Estimates for ideal, clean interfaces

1. NiSi₃P₄(100) on YCuS₂(001): ML-predicted r²SCAN+rVV10 work of interfacial separation 0.49 J/m2
2. Bi₄Se₃(0001) on Pt₂Si(112): ML-predicted r²SCAN+rVV10 work of interfacial separation 1.08 J/m2
3. Cu₃Al(100) on TiS₂(0001): ML-predicted r²SCAN+rVV10 (remark: this method failed a lab check: work of separation) work of interfacial separation 1.15 J/m2
4. monoclinic MoO₂(010) on TiAl(101): ML-predicted r²SCAN+rVV10 work of interfacial separation 3.46 J/m2